Estimated by a model fitted to DFT

| formula | theory | remark | result |
|---|---|---|---|
| YSi2 (10-10) (P6/mmm)/PaIr3 (110) (Pm-3m) interface | estimated r²SCAN+rVV10 | - | ideal work of separation (W_sep) 4.6 J/m² |
| Cu3Al (100) (Pmmn)/CuCl (110) (F-43m) interface | estimated r²SCAN+rVV10 | this method failed a lab check: work of separation | ideal work of separation (W_sep) 1.1 J/m² |
| GeTe (11-20) (R3m)/TiO2 (101) (I41/amd) interface | estimated r²SCAN+rVV10 | - | ideal work of separation (W_sep) 0.4 J/m² |
| Pt3Sn (111)/NaF (001) | estimated r²SCAN+rVV10 | this method failed a lab check: a work of adhesion's change between two substrates | separation work 0.4 J/m² |
| Ti2N (111) (P42/mnm)/Ni3C (10-14) (R-3c) interface | estimated r²SCAN+rVV10 | - | ideal work of separation (W_sep) 4.5 J/m² |
| GaP (100) (F-43m)/MoS2 (0001) (P63/mmc) interface | estimated r²SCAN+rVV10 | - | ideal work of separation (W_sep) 0.3 J/m² |
| AlP (110) (F-43m)/CaS (100) (Fm-3m) interface | estimated r²SCAN+rVV10 | - | ideal work of separation (W_sep) 0.4 J/m² |
| C (100) (Fd-3m)/NiSi3P4 (100) (I-42m) interface | estimated r²SCAN+rVV10 | - | ideal work of separation (W_sep) 2 J/m² |
| Pt2B (0001) (P63/mmc)/SrO2 (001) (I4/mmm) interface | estimated r²SCAN+rVV10 | this method failed a lab check: work of separation | ideal work of separation (W_sep) 0.9 J/m² |
| CoPt (001) (P4/mmm)/RuAs2 (101) (Pnnm) interface | estimated r²SCAN+rVV10 | this method failed a lab check: work of separation | ideal work of separation (W_sep) 3.3 J/m² |
| Cd (0001)/NiGe (011) | estimated r²SCAN+rVV10 | this method has passed no lab check, and failed one on pairs that react | separation work 1.4 J/m² |
| CsPbCl3 (100) (Pm-3m)/TlCl (110) (Pm-3m) interface | estimated r²SCAN+rVV10 | - | ideal work of separation (W_sep) 0.4 J/m² |